{"formula": "tetragonal GeK2Se4Zn", "sg": "I-42m, No. 121", "xc": "ML-r2SCAN", "predicted energy gap [eV]": 2.08}